Machine-learning estimates, not calculations

ZnRh2O4(100)/SrHfO3(010) interface / ML-estimated r²SCAN+rVV10 / work per unit area to separate the interface into two free surfaces 2.31 J/m2
NiSb(10-10)/Cu(111) interface / ML-estimated r²SCAN+rVV10 / work per unit area to separate the interface into two free surfaces 1.78 J/m2
F-43m ErNiSb(110) on P213 FeSi(110) / ML-estimated r²SCAN+rVV10 / work per unit area to separate the interface into two free surfaces 3.1 J/m2
F-43m CdTe(111)B on Fm-3m K2Pt(111) / ML-estimated r²SCAN+rVV10 / work per unit area to separate the interface into two free surfaces 0.79 J/m2
Sn(101)/Ag3Sn(021) interface / ML-estimated r²SCAN+rVV10 / work per unit area to separate the interface into two free surfaces 1.29 J/m2
PtSi(101)/Rh(100) interface / ML-estimated r²SCAN+rVV10 / work per unit area to separate the interface into two free surfaces 4.05 J/m2
Nb(110)–β-NaFeO2-type MgSiN2(100) interface / ML-estimated r²SCAN+rVV10 (remark: this method failed its lab check) / reversible work per unit area to separate the interface into two free surfaces 2.63 J/m2
Pm-3m RbHgF3(100) on I4/mmm Ba2ZrO4(001) / ML-estimated r²SCAN+rVV10 / work per unit area to separate the interface into two free surfaces 1.41 J/m2
CuTe(001)/Au(111) interface / ML-estimated r²SCAN+rVV10 / work per unit area to separate the interface into two free surfaces 0.81 J/m2
In2O3(110)/cubic HfO2(110) interface / ML-estimated r²SCAN+rVV10 / work per unit area to separate the interface into two free surfaces 2.98 J/m2
PtTe(0001)/TlF3(101) interface / ML-estimated r²SCAN+rVV10 (remark: this method failed a lab check: work of separation) / work per unit area to separate the interface into two free surfaces 0.75 J/m2
Fm-3m PtIn2(111) on Pm-3m KTaO3(110) / ML-estimated r²SCAN+rVV10 (remark: this method failed a lab check: work of separation) / work per unit area to separate the interface into two free surfaces 0.88 J/m2
Cu2SnTe3(010)/Mo3Ga(110) interface / ML-estimated r²SCAN+rVV10 / work per unit area to separate the interface into two free surfaces 3.08 J/m2
R-3m PdCoO2(01-12) on P4/nmm Ta2Se(001) / ML-estimated r²SCAN+rVV10 / work per unit area to separate the interface into two free surfaces 0.65 J/m2
Yb(111)/rhombohedral CuAlO2(01-12) interface / ML-estimated r²SCAN+rVV10 (remark: this method failed a lab check: work of separation) / work per unit area to separate the interface into two free surfaces 1.21 J/m2
NdB6(111)/TiC(100) interface / ML-estimated r²SCAN+rVV10 / work per unit area to separate the interface into two free surfaces 1.88 J/m2